Surrogate-model predictions for real and hypothetical materials (not first-principles results)

film of hexagonal TaSi₂ (0001) on zinc-blende AgI (110) by ML-r²SCAN+rVV10 with HSE06 band edges (remark: this method failed a lab check) => Schottky barrier height for electrons 0.9 eV
film of hexagonal Cd (0001) on tetragonal BaCu₂O₂ (100) by ML-r²SCAN+rVV10 with HSE06 band edges (remark: this method failed a lab check) => Schottky barrier height for electrons 1.2 eV
film of cubic ScPt₃ (110) on anosovite-type Ta₃N₅ (001) by ML-r²SCAN+rVV10 with HSE06 band edges (remark: this method failed a lab check) => Schottky barrier height for electrons 0.4 eV
P4/mmm FePd(001) on Fm-3m MgS(100) by ML-r²SCAN+rVV10 with HSE06 band edges (remark: this method failed a lab check) => Schottky barrier height for electrons 0.9 eV
film of tetragonal Ni₃P (101) on defect chalcopyrite ZnIn₂Se₄ (100) by ML-r²SCAN+rVV10 with HSE06 band edges (remark: this method failed a lab check) => Schottky barrier height for electrons 0.7 eV
Fm-3m Al(111) on R-3m B(01-12) by ML-r²SCAN+rVV10 with HSE06 band edges (remark: this method failed a lab check) => Schottky barrier height for electrons 1.2 eV
I4/mmm In(110) on P63/mmc WS2(0001) by ML-r²SCAN+rVV10 with HSE06 band edges (remark: this method failed a lab check) => Schottky barrier height for electrons 0.5 eV
film of hexagonal AlB₂ (0001) on trigonal GaAsO₄ (011̄2) by ML-r²SCAN+rVV10 with HSE06 band edges (remark: this method failed a lab check) => Schottky barrier height for electrons 0.6 eV
Fm-3m La(100) on Pnma Sr3SiO(010) by ML-r²SCAN+rVV10 with HSE06 band edges (remark: this method failed a lab check) => Schottky barrier height for electrons 0.4 eV
film of tetragonal Mo₅Si₃ (110) on cubic PbS (111) by ML-r²SCAN+rVV10 with HSE06 band edges (remark: this method failed a lab check) => Schottky barrier height for electrons -0.3 eV
Pm-3m RuAl(100) on Fm-3m CdO(100) by ML-r²SCAN+rVV10 with HSE06 band edges (remark: this method failed a lab check) => Schottky barrier height for electrons -1.0 eV
film of orthorhombic PdSi (101) on trigonal La₂O₂S (0001) by ML-r²SCAN+rVV10 with HSE06 band edges (remark: this method failed a lab check) => Schottky barrier height for electrons 1.7 eV
film of trigonal Sb₂Te (0001) on orthorhombic ScAlN₂ (110) [wurtzite (10-10)] by ML-r²SCAN+rVV10 with HSE06 band edges (remark: this method failed a lab check) => Schottky barrier height for electrons 2.3 eV
film of B2 NdZn (111) on α-GaGeTe (0001) by ML-r²SCAN+rVV10 with HSE06 band edges (remark: this method failed a lab check; 4f levels left out) => Schottky barrier height for electrons 0.6 eV
film of tetragonal NbRu (101) on rhombohedral KDyS₂ (0001) by ML-r²SCAN+rVV10 with HSE06 band edges (remark: this method failed a lab check; 4f levels left out) => Schottky barrier height for electrons 2.9 eV
film of tetragonal CuAl₂ (110) on tetragonal BaTiO₃ (110) by ML-r²SCAN+rVV10 with HSE06 band edges (remark: this method failed a lab check) => Schottky barrier height for electrons 0.0 eV